Surrogate-model predictions

Within ML-estimated DFT-HSE06, a Ti_B-Br_N pair in zinc-blende boron nitride (remark: shallow levels aren't counted) is found to have a (3+/2+) defect level above the top of the valence band of 1.89 eV. Within surrogate DFT-HSE06, interstitial Co next to interstitial H in wurtzite GaN in P63mc (remark: shallow levels aren't counted) is found to have a (2+/0) defect level above the top of the valence band of 2.25 eV. Within ML-DFT-HSE06, a Re_Si-Cd_Si pair in β-trisilicon tetranitride (remark: shallow levels aren't counted) is found to have a (2-/3-) defect level above the top of the valence band of 5.23 eV. A Pd_Si-Bi_Si pair in diamond cubic elemental silicon was studied in surrogate DFT-HSE06 (remark: shallow levels aren't counted), where its (1+/0) defect level above the top of the valence band equals 0.5 eV. A Si_Hf-O_Hf pair in monoclinic ordered Hf₀.₅Zr₀.₅O₂ in Pc (ordered alloy structure) was studied in ML-predicted DFT-HSE06 (remark: shallow levels aren't counted), where its (4-/5-) defect level above the top of the valence band equals 5.15 eV. Within ML-estimated DFT-HSE06, a Zn_Ge-Si_Ge pair in tetragonal germanium(IV) oxide (remark: shallow levels aren't counted) is found to have a (1+/0) defect level above the top of the valence band of 0.23 eV. W on Hf's site next to interstitial Na in HfO2 in Pca21 was studied in surrogate DFT-HSE06 (remark: shallow levels aren't counted), where its (1+/0) defect level above the top of the valence band equals 4.57 eV. Within estimated DFT-HSE06, an Oᵢ-Coᵢ pair in cubic diindium trioxide (remark: shallow levels aren't counted) is found to have a (3+/2+) defect level above the top of the valence band of 0.66 eV. Within ML-DFT-HSE06, Mn on Al's site next to interstitial N in wurtzite AlN in P63mc (remark: shallow levels aren't counted) is found to have a (0/1-) defect level above the top of the valence band of 2.77 eV. Within surrogate DFT-HSE06, a Nb_Ga-In_Ga pair in zinc-blende gallium monoarsenide in F4̄3m (remark: shallow levels aren't counted) is found to have a (1+/0) defect level above the top of the valence band of 0.71 eV. Within ML-estimated DFT-HSE06, a Cu_Ga-Ca_Ga pair in beta-gallium sesquioxide (remark: shallow levels aren't counted) is found to have a (0/1-) defect level above the top of the valence band of 1.13 eV. A Hᵢ-Ge_Ti pair in rutile (titanium(IV) oxide) was studied in estimated DFT-HSE06 (remark: shallow levels aren't counted), where its (1+/0) defect level above the top of the valence band equals 3.2 eV. Within ML-estimated DFT-HSE06, Mg on C's site next to interstitial Ni in C in Fd-3m (remark: shallow levels aren't counted) is found to have a (2+/1+) defect level above the top of the valence band of 0.18 eV. Fe on Al's site next to Si on Al's site in α-Al2O3 in R-3c was studied in ML-estimated DFT-HSE06 (remark: shallow levels aren't counted), where its (3+/2+) defect level above the top of the valence band equals 0.06 eV. Within estimated DFT-HSE06, a Hf_Zn-Fe_Zn pair in zincite (zinc monoxide) (remark: shallow levels aren't counted) is found to have a (3+/2+) defect level above the top of the valence band of 0.83 eV. Within ML-estimated DFT-HSE06, a S_O-Ga_Zn pair in monoclinic indium gallium zinc oxide in P2/m (ordered alloy structure) (remark: shallow levels aren't counted) is found to have a (5+/3+) defect level above the top of the valence band of 0.1 eV. A V_F-S_F pair in cubic calcium difluoride in Fm3̄m was studied in ML-predicted DFT-HSE06 (remark: shallow levels aren't counted), where its (1+/0) defect level above the top of the valence band equals 3.88 eV. A Zn_Hf-B_Si pair in zircon-type hafnium(IV) silicate was studied in surrogate DFT-HSE06 (remark: shallow levels aren't counted), where its (1-/2-) defect level above the top of the valence band equals 1.94 eV. A Naᵢ-Li_Zr pair in monoclinic zirconium(IV) oxide was studied in ML-predicted DFT-HSE06 (remark: shallow levels aren't counted), where its (1+/0) defect level above the top of the valence band equals 0.79 eV. A Snᵢ-W_Sn pair in rutile tin(IV) oxide was studied in ML-estimated DFT-HSE06 (remark: shallow levels aren't counted), where its (2+/1+) defect level above the top of the valence band equals 2.55 eV. A V_N-Te_N pair in sinoite (disilicon dinitride oxide) was studied in ML-DFT-HSE06 (remark: shallow levels aren't counted), where its (1-/2-) defect level above the top of the valence band equals 5.62 eV. Within ML-estimated DFT-HSE06, vanadium (V, which isn't a vacancy) on C's site next to a vacancy of Si in 3C-SiC in F-43m (remark: shallow levels aren't counted) is found to have a (1+/0) defect level above the top of the valence band of 0.94 eV. Within estimated DFT-HSE06, a Sr_O-Fe_Ti pair in tetragonal strontium titanium trioxide in I4/mcm (remark: shallow levels aren't counted) is found to have a (0/1-) defect level above the top of the valence band of 2.81 eV. In on Mo's site next to Nb on Mo's site in 2H-MoS2 in P63/mmc was studied in estimated DFT-HSE06 (remark: shallow levels aren't counted), where its (2-/3-) defect level above the top of the valence band equals 0.88 eV. A Fᵢ-Zr_Zn pair in zinc-blende ZnS was studied in ML-DFT-HSE06 (remark: shallow levels aren't counted), where its (1+/1-) defect level above the top of the valence band equals 2.69 eV. Br on As's site next to I on As's site in c-BAs was studied in ML-DFT-HSE06 (remark: shallow levels aren't counted), where its (3+/2+) defect level above the top of the valence band equals 0.34 eV. A Ga_Si-Br_O pair in alpha-quartz silicon(IV) oxide was studied in ML-predicted DFT-HSE06 (remark: shallow levels aren't counted), where its (1+/0) defect level above the top of the valence band equals 0.72 eV. A Crᵢ-Ba_La pair in rhombohedral lanthanum aluminium oxide was studied in ML-predicted DFT-HSE06 (remark: shallow levels aren't counted), where its (3+/2+) defect level above the top of the valence band equals 0.79 eV. A Nb_Si-Cu_Zr pair in tetragonal zirconium(IV) silicate in I4₁/amd was studied in ML-estimated DFT-HSE06 (remark: shallow levels aren't counted), where its (1-/2-) defect level above the top of the valence band equals 3.05 eV. Within ML-predicted DFT-HSE06, a Naᵢ-W_Cd pair in cubic cadmium(II) telluride (remark: shallow levels aren't counted) is found to have a (3+/2+) defect level above the top of the valence band of 0.31 eV.